| Formula | Space group | Functional | Result |
|---|---|---|---|
| FeRh4Sb2In | R-3m | ML-r2SCAN | cohesive energy 4.58 eV/atom |
| dichromium boride (Cr<sub>2</sub>B) | Pnma | ML-r2SCAN+rVV10 | spin polarisation of current -2 % |
| Y<sub>13</sub>Na<sub>2</sub> | P-1 | ML-r2SCAN | Debye temperature 222 K |
| CsHgCl<sub>3</sub> | C2/m | ML-r2SCAN | r2SCAN gap without the coupling 2.91 eV |
| Ti2Mg3Ag | Pmm2 | ML-r2SCAN | states at the Fermi level 0.432 per eV per atom |
| BeC2 | P63mc | ML-r2SCAN | cohesive energy 6.10 eV/atom |
| BaSrIn8RuRh | P-3m1 | ML-r2SCAN | highest plasma frequency 3.66 eV |
| Zn<sub>17</sub>Ti<sub>12</sub> | Fmm2 | ML-r2SCAN | magnetic moment 0.001 μB per atom |